Machine-learning estimates, not calculations

When C on Si's site next to Se on C's site in 3C-SiC is calculated with surrogate HSE06, the binding energy of the pair in charge state +2 is 0.83 eV.
When a nearest-neighbor pair of arsenic on the hafnium site and an aluminum atom occupying a hafnium site in monoclinic HfO2 [P21/c] is calculated with ML-predicted HSE06, the charge-conserving binding energy for Al_Hf(-1) + As_Hf(-3) → Al_Hf–As_Hf(-4) is -0.13 eV.
When a nearest-neighbor pair of Zr at a Ga site and a Ge_Ga substitution in wurtzite GaN is calculated with surrogate HSE06, the reaction energy gain for Ge_Ga(+1) + Zr_Ga(+1) + e⁻ → Ge_Ga–Zr_Ga(+1) is -0.38 eV.